# Approximate values from a learned model

Al3IrMo [P4/nmm, no. 129] / ML-r2SCAN meta-GGA / lowest plasmon energy: 20.6 eV